Estimates for ideal, clean interfaces

Compound & Functional & Remark & Result \\
\hline
P-62m TaN(10-10) on P-31c Ti3O(10-11) & ML-estimated r²SCAN+rVV10 & - & work per unit area to separate the interface into two free surfaces 4.85 J/m² \\
PrMg2 (110)/InTe (110) interface & ML-estimated r²SCAN+rVV10 & - & work per unit area to separate the interface into two free surfaces 1.99 J/m² \\
HfRu (100)/SnF4 (001) interface & ML-estimated r²SCAN+rVV10 & this method failed a lab check: work of separation & work per unit area to separate the interface into two free surfaces 2.6 J/m² \\
LaTaO4 (100)/BaSrTi2O6 (100) [perovskite (110)] interface & ML-estimated r²SCAN+rVV10 & - & work per unit area to separate the interface into two free surfaces 1.33 J/m² \\
V6C5 (0001)/P (010) interface & ML-estimated r²SCAN+rVV10 & this method failed a lab check: work of separation & work per unit area to separate the interface into two free surfaces 1.85 J/m² \\
Pd (111)/antifluorite-type Na2O (110) stack & ML-estimated r²SCAN+rVV10 & this method failed a lab check: a work of adhesion's change between two substrates & reversible work per unit area to separate the interface into two free surfaces 1.24 J/m² \\
P6/mmm SrPd5(11-21) on Fm-3m Ir(111) & ML-estimated r²SCAN+rVV10 & - & work per unit area to separate the interface into two free surfaces 3.55 J/m² \\
KTaO3 (110)/CaS (100) interface & ML-estimated r²SCAN+rVV10 & - & work per unit area to separate the interface into two free surfaces 0.81 J/m² \\
Dy (0001)/GdAlO3 (110) interface & ML-estimated r²SCAN+rVV10 & this method failed a lab check: work of separation & work per unit area to separate the interface into two free surfaces 1.99 J/m² \\
Sr (001)/β-YF3-type YF3 (010) stack & ML-estimated r²SCAN+rVV10 & this method failed a lab check: a work of adhesion's change between two substrates & reversible work per unit area to separate the interface into two free surfaces 0.48 J/m² \\
Ir2P (111)/Nb2Se (100) interface & ML-estimated r²SCAN+rVV10 & - & work per unit area to separate the interface into two free surfaces 2.69 J/m² \\
Mg (0001)/β-NaFeO2-type LiGaO2 (100) stack & ML-estimated r²SCAN+rVV10 & this method failed a lab check: a work of adhesion's change between two substrates & reversible work per unit area to separate the interface into two free surfaces 1.59 J/m² \\
Ccce AuSn4(001) on Im-3m Na(110) & ML-estimated r²SCAN+rVV10 & - & work per unit area to separate the interface into two free surfaces 1.14 J/m² \\
MoSi2 (101)/PbTe (110) interface & ML-estimated r²SCAN+rVV10 & this method failed a lab check: work of separation & work per unit area to separate the interface into two free surfaces 1 J/m² \\
ZnGa2O4 (100)/AgCoO2 (10-10) interface & ML-estimated r²SCAN+rVV10 & - & work per unit area to separate the interface into two free surfaces 1.1 J/m² \\
Fd-3m LaRu2(110) on P63/mmc WS2(0001) & ML-estimated r²SCAN+rVV10 & this method failed a lab check: work of separation & work per unit area to separate the interface into two free surfaces 1.45 J/m² \\